{"compound": "Sr2Pd4Bi3As", "space_group": "P-4m2", "method": "ML-HSE06", "predicted electronic band gap [eV]": 0.0}
{"compound": "a-SiNH (atomic ratio Si:N:H = 62:7:31, 2.162 g/cc)", "method": "ML-r2SCAN", "remark": "a learned potential made the glass", "DC dielectric constant": 12}